# Neural-network predictions for materials that may not exist (not simulated directly)

ML-r2SCAN run on CaY2Pt (No. 194) finished: ratio of absorption cross-section to particle volume for a small sphere suspended in water at wavelengths of 700 to 1350 nm = 6.9 μm²/μm³
ML-r2SCAN run on Sr3CaY3 (No. 65) finished: imaginary dielectric function ε_2 (interband only) at 1.25 eV = 23
ML-r2SCAN+U run on K2MnF6 (potassium hexafluoromanganate(IV)) (No. 225) finished: predicted band gap volume deformation potential = 0.2 eV
ML-r2SCAN run on ZrPd5Al (No. 123) finished: product of electrical resistivity ρ and carrier mean free path λ = 25 ×10⁻¹⁶ Ω m²
ML-r2SCAN run on Rb3CoO2 (Pnma), (013) surface finished: predicted E_g(surface) = 0.9 eV
ML-r2SCAN+rVV10 run on Zr2PdCuSb2 (P-6m2) finished: imaginary dielectric function ε_2 (interband only) at 1 eV = 24
ML-r2SCAN run on Sr7Cr3 (No. 29) finished: ε′(633 nm) = -5
ML-r2SCAN run on Ca3Zn9Ga2 (No. 71) finished: maximum plasma frequency = 5.4 eV
ML-r2SCAN+rVV10 and r2SCAN run on MgHgSi2P4 (No. 82) finished: maximum longitudinal piezoelectric coefficient e_33* = 0.2 C m⁻²
ML-r2SCAN run on Bi2CuTiO6 (P21/c) finished: average volume per atom = 12 A^3/atom
ML-PBEsol+U run on MnBe4AlBO8 (No. 36) finished: ionic dielectric constant = 5
ML-r2SCAN+rVV10 and r2SCAN run on Mg3Te5As4Se4 (Cm) finished: maximum energy harvesting figure of merit = 1.4 GPa
ML-r2SCAN run on Ba4FeTaO8 (Cmmm) finished: ΔE to next CB (same spin) = 0.1 eV
ML-r2SCAN+rVV10 shifted to the HSE06 gap run on Rb2TiI2O2 (No. 123) finished: real part of the complex refractive index at 589 nm = 2.1
ML-r2SCAN+rVV10 run on Mg2SnBi (No. 131) finished: minimum plasma frequency = 5.8 eV
ML-r2SCAN run on MnMo5W3 (P6/mmm) finished: imaginary dielectric function ε_2 (interband only) at 0.75 eV = 68